Surrogate-model predictions for materials that may not exist (not first-principles results).

ML-r2SCAN+U and HSE06 run on La2V2Fe2S5O5 in P-1 finished: static dielectric constant = 19.5
ML-r2SCAN+rVV10 run on C2221 BaNb2O6(001) on Fd-3m Si(100) (remark: this method failed a lab check) finished: interfacial work of separation = 1.39 J/m2